Machine-learning estimates, not calculations

ML-estimated HSE06 predicts that the Ba_Al-Y_Al pair in θ-Al2O3 in C2/m has a binding energy (Fermi level at mid-gap) of 0.18 eV.
surrogate HSE06 predicts that a Ge atom occupying a Si site next to substitutional P on the O sublattice in α-quartz SiO2 has a complex binding energy for total charge +1 of 0.81 eV.
estimated HSE06 gives a nearest-neighbor pair of an extra, interstitial Co atom and S replacing a Mo atom in 2H-MoS2 in P63/mmc a binding energy (positive if they attract) (between neutral defects) of 1.3 eV.
ML-HSE06 gives Br on O's site next to Si on Hf's site in ferroelectric orthorhombic HfO2 an energy gain upon Br_O(0) + Si_Hf(-2) → Br_O–Si_Hf(-2) of 1.37 eV.
estimated HSE06 predicts that a F atom occupying a N site next to a Ga_i interstitial in wurtzite GaN in P63mc has a fixed-charge binding energy for F_N(0) + Ga_i(+1) + e⁻ → F_N–Ga_i(0) of 1.93 eV.
ML-HSE06 predicts that an Au_Si substitution paired with Ti in place of one Si atom in 4H-SiC in P63mc has a defect-pair binding energy for Au_Si(0) + Ti_Si(0) → Au_Si–Ti_Si(0) of 0.17 eV.
ML-predicted HSE06 gives Li on Ga's site next to interstitial O in monoclinic Ga2O3 a neutral-state association energy of 2.1 eV.
surrogate HSE06 gives W at a site normally held by Zn with a single Sc atom replacing Ga as its nearest neighbour in crystalline InGaZnO4, with Ga and Zn ordered in rows a binding energy in the neutral charge state of 0.09 eV.
ML-HSE06 gives a vacancy of Zr next to interstitial O in Hf0.5Zr0.5O2 in hafnia's polar orthorhombic form, with Hf and Zr in alternate (001) planes a binding energy with the Fermi level at the host's own trapped hole's level of 2.4 eV.
estimated HSE06 gives the Ca_B substitutional defect paired with the W-on-B substitution at nearest-neighbour distance in h-BN an energy gain upon Ca_B(0) + W_B(+2) → Ca_B–W_B(+2) of 2.25 eV.
estimated HSE06 gives the Li interstitial paired with B substituting for Al at nearest-neighbour distance in w-AlN a binding energy with pair and constituents neutral of 0.68 eV.
ML-predicted HSE06 gives a nearest-neighbor pair of Ta on the Sr site and C substituting for Ti in tetragonal SrTiO3 in I4/mcm a reaction energy gain for C_Ti(0) + Ta_Sr(+3) → C_Ti–Ta_Sr(+3) of 0.53 eV.
ML-estimated HSE06 gives As at a site normally held by Te in the first coordination shell of the I_Te substitutional defect in zinc-blende CdTe a Fermi-level-dependent binding energy at the valence band's top of -0.01 eV.
ML-predicted HSE06 gives B on Hf's site next to K on Si's site in hafnon, HfSiO4 a binding energy for B_Hf(-1) + K_Si(-3) → B_Hf–K_Si(-4) of 0.79 eV.
ML-HSE06 predicts that Si on the Ge site next to Zn replacing a Ge atom in diamond-cubic Ge in Fd-3m has a binding energy (positive if they attract) (Fermi level at mid-gap) of -0.05 eV.
ML-estimated HSE06 gives Al on Ge's site next to Li on Ge's site in hexagonal GeO2 a binding energy (positive if they attract) (Al_Ge(-1) + Li_Ge(-3) → Al_Ge–Li_Ge(-4)) of -2.08 eV.
surrogate HSE06 predicts that the nearest-neighbour pair of Cl occupying one O site and Y substituting for Zn in wurtzite ZnO in P63mc has a binding energy (positive if they attract) (Cl_O(+1) + Y_Zn(+1) → Cl_O–Y_Zn(+2)) of -0.66 eV.